monoclinic C13H11Cl2N2Sb in P2_1/m, no. 11 by ML-r2SCAN+rVV10 => hole density of states mass 6 m_e